Calculated results with some random noise added

## HfO2 [Pca21], La on Hf's site next to a vacancy of O
approximate HSE06 results
(0/-) thermodynamic transition level below the conduction band edge: 2 eV

## α-quartz SiO2 [P3221], Al on Si's site next to Mg on Si's site
approximate HSE06 results
(-/2-) thermodynamic transition level below the conduction band edge: 4.61 eV

## rutile SnO2 [P42/mnm], Ta on Sn's site next to a vacancy of O
approximate HSE06 results
(3+/+) thermodynamic transition level below the conduction band edge: 1.07 eV

## theta-Al2O3, oxygen monovacancy paired with an aluminum monovacancy
approximate HSE06 results
(-/2-) thermodynamic transition level below the conduction band edge: 0.9 eV

## 2H-MoS2 [P63/mmc, No. 194], molybdenum monovacancy paired with a fluorine atom occupying a sulfur lattice site
approximate HSE06 results
(0/-) thermodynamic transition level below the conduction band edge: 1.12 eV

## wurtzite AlN, lithium atom occupying an aluminum lattice site paired with a gallium atom occupying an aluminum lattice site
approximate HSE06 results
donor ionization energy (+/0): 5.07 eV

## diamond-cubic Ge [Fd-3m, No. 227], monovacancy paired with indium at a substitutional site
approximate HSE06 results
(2-/3-) thermodynamic transition level below the conduction band edge: -0.06 eV